- Ga3AsO7 [Cmcm]: ML-r²SCAN+rVV10 predicted bandgap energy 2.43 eV
- Gd2 O5 Zr1 [Pnma]: ML-DFT (r2SCAN) predicted bandgap energy 3.99 eV